Estimated by a model fitted to DFT

Crystal	Theory	Remark	Work of separation [J/m²]
V$_{2}$GaC (10$\bar{1}$0)/AgAlO$_{2}$ (10$\bar{1}$0) interface	ML-estimated r2SCAN+rVV10	this method failed a lab check: work of separation	1.6
SrHg (111)/ThTe (111) interface	ML-estimated r2SCAN+rVV10	-	2.15